# Surrogate-model predictions for known or invented materials

crystal & space group & case & functional & remark & result \\
\hline
ScFe electrode on a-ZrO2 & - & - & ML-r²SCAN & a learned potential made the glass & work of adhesion Wad for rigid separation 3.97 J/m2 \\
La3ZnAlS7 & P63 & (10-10) surface, from the bulk band edges & ML-r²SCAN & - & valence band maximum below the vacuum level 5.77 eV \\
barium platinum indium oxide (Ba6PtIn2O) & Fm-3m, #225 & neutral vacant oxygen site (Va_O), O-rich regime & ML-r²SCAN & - & defect formation energy 6.19 eV \\
Ag2Ga2TeSe3 & C2, #5 & nitrogen replacing tellurium (N_Te), under the most favorable growth conditions for the defect & ML-r2SCAN+rVV10 with HSE06 band edges & further charges may be stable & formation energy with the Fermi level at midgap 2.47 eV \\
SrGe2Te2S2 & R-3m & - & ML-r²SCAN & - & r2SCAN-calculated ε_inf 9.1 \\
nickel gallium telluride (Ni5GaTe) & P6_3/mmc, #194 & - & ML-r²SCAN & - & electrical resistivity at 300 K 25.7 uOhm cm \\
Zn(0001) in contact with La2SiO5(100) & - & - & ML-r2SCAN+rVV10 with HSE06 band edges & - & electron injection barrier 2.53 eV \\
amorphous Fe55C20Si25 & - & - & ML-r²SCAN & a learned potential made the glass & density 6.35 g/cc \\
Sb in Co at 400 K & - & - & ML-r²SCAN & - & free energy change per solute atom on segregation from the bulk to grain boundaries -0.70 eV \\
Sn(100) on AlF3(11−20) (rhombohedral trifluoride structure) & - & - & ML-r2SCAN+rVV10 with HSE06 band edges & - & electron injection barrier 1.35 eV \\
Nb contact on β-Ga2O3(-201) & - & - & ML-r²SCAN & - & interfacial energy γ -1.71 J/m2 \\
thorium molybdenum oxide (ThMoO4) & I4_1/amd, #141 & - & ML-vdW-DF-cx & - & estimated band gap 0.61 eV \\